Task: estimate the ML-r²SCAN result for Sr3Ag3Ga8 [Immm, #71].
Answer: plasma frequency ω_p 3.70 eV

Q: What does ML-r2SCAN+rVV10 with HSE06 band edges give for monolayer α-In2Se3 (octahedral indium down) supported on titanium carbide (100) (remark: this method failed a lab check)?
A: The Schottky barrier Φ_n is -0.37 eV.

Q: What does ML-HSE06 + spin-orbit coupling give for Si0.09375Ge0.90625/Si0.125Ge0.875 (substrate: GaAs(001)) (remark: this method failed a lab check)?
A: The conduction-band edge of Si0.125Ge0.875 above that of Si0.09375Ge0.90625 is 0.01 eV.

Q: What does ML-r²SCAN give for Ba2MnSe2F2 [P-4m2, #115]?
A: The static k value is 10.5.

Q: What does ML-r²SCAN give for RbCaP3O9 [P-6c2, #188] (remark: without LO-TO splitting)?
A: The highest optical phonon frequency at Γ is 1313 cm^-1.

Task: estimate the ML-r²SCAN result for TlY5Se4 [I4/m, #87].
Answer: intrinsic resistivity at 300 K 38.0 μΩ·cm

Task: estimate the ML-HSE06 result for nitrogen substituting for oxygen (N_O) in Ba5O4Te [Cmmm, #65] (remark: further charges may be stable).
Answer: acceptor ionization energy (0/-1) 1.69 eV

Q: What does ML-r2SCAN+U+rVV10 give for Y2CrO6 [C2/c]?
A: The static k value is 15.5.

Task: estimate the ML-r2SCAN with HSE06's shift result for amorphous Al69Y17B14 oxynitride with 42% N (remark: a learned potential made the glass; this method failed a lab check).
Answer: estimated band gap energy by the Tauc method 4.48 eV

Task: estimate the ML-HSE06 with spin-orbit coupling where it matters, averaged at 300 K, over all directions result for Ca3In3AsSe6S3 [C2/c, #15].
Answer: HSE06 mean hole effective mass m_h* 1.15 m_e

Q: What does ML-r²SCAN give for SiO2-Al2O3-Y2O3 glass (molar ratio 81.7:15.4:3) (remark: a learned potential made the glass)?
A: The formation energy per atom is -2.99 eV/atom.

Q: What does ML-r2SCAN+rVV10 with HSE06 band edges give for the scandium oxide (110)/BaAl2Te4 (100) interface?
A: The valence-band edge of Sc2O3 above that of BaAl2Te4 is -1.56 eV.

Q: What does ML-HSE06 give for the (010) facet of SrMgFeCu2O4 [P-1, #2] (from the bulk band edges)?
A: The valence band maximum below the vacuum level is 4.28 eV.

Q: What does ML-r²SCAN give for CoNi14As [Amm2]?
A: The estimated band-gap energy is 0.00 eV.

Q: What does ML-r2SCAN+U+rVV10 give for the (010) facet of Mn4V7O22 [Pbcn, #60]?
A: The valence band maximum below the vacuum level is 6.62 eV.

Q: What does ML-HSE06 give for La3DyHg4Se8S8 [R3m]?
A: The electronic contribution to the dielectric constant is 6.57.